Wherever a method is named below, the value is a machine-learned estimate of what it would give, not a calculation or measurement. Some random noise has been added.

For a vacancy whose nearest neighbours include one B and two Al in Ge (remark: all defects neutral), the cumulative binding energy expected from surrogate HSE06 is 1.4 eV.
We report the surrogate HSE06 binding energy (separated minus paired, all defects neutral) for the first-neighbour pair formed by Ni at a site normally held by Ge and the Hf interstitial in SiGe, ordered as zinc blende (the real alloy is random) as 2.50 eV.
The surrogate HSE06 pair binding energy for interstitial Zn directly beside Mn on a host lattice site in silicon (remark: all defects neutral) is 2.14 eV.
The surrogate HSE06 neutral binding energy (referenced to the two isolated neutral defects, positive if pairing is favoured) for an interstitial Zn atom and interstitial Ni side by side in Ge (Fd-3m) is 1.0 eV.
Surrogate HSE06 | the first-neighbour pair formed by Ca on the Si sublattice and an interstitial Ta atom in SiGe, ordered as zinc blende (the real alloy is random) | association energy (energy released on pairing, with all species neutral) | about 2.23 eV
Q: What is the surrogate HSE06 complex binding energy (sum of the two neutral formation energies minus that of the neutral pair) for Ga at a site normally held by Ge with one Mn atom in an interstitial position as its nearest neighbour in SiGe? A: 1.5 eV.
